Learned estimates of DFT results for known or invented materials (not first-principles results):

interface between ScNiGa$_2$ and germanium (111) by ML-r²SCAN with HSE06 band edges (remark: this method failed a lab check) → electron barrier 0.38 eV
La$_2$Pt$_8$Ge in Amm2, orthorhombic, lanthanum interstitial migration, path: the easiest by ML-r²SCAN on a learned potential's paths → migration barrier 1.69 eV
ZnZrN$_2$ in P3m1, trigonal, lithium on the zinc site (Li$_{Zn}$) by ML-HSE06 (remark: further charges may be stable) → transition level above valence band (0/-1) 0.00 eV
YAu$_2$Al$_4$ (2 3 0) in Pnma, orthorhombic by ML-RPBE → adsorption energy of N by RPBE -1.15 eV
Ca$_2$Rh$_2$O$_5$ in C2/m, monoclinic, calcium interstitial (Ca$_{i}$), growth conditions giving the lowest defect formation energy by ML-r²SCAN with HSE06 band edges (remark: further charges may be stable) → formation energy with Fermi level in mid gap 5.13 eV
amorphous Zn$_{0.61}$In$_{0.27}$Ge$_{0.12}$O$_{1.25}$ by ML-r²SCAN+rVV10 (remark: a learned potential made the glass) → formation energy -1.65 eV/atom
K$_3$CrO$_3$ in C2/m, monoclinic, absolute temperature 300 K by ML-r2SCAN → isotopically pure lattice thermal conductivity 1.62 W/(m K)
Hf$_3$LiCu$_2$ in P$\bar{3}$m1, trigonal by ML-r2SCAN → shear modulus 41.1 GPa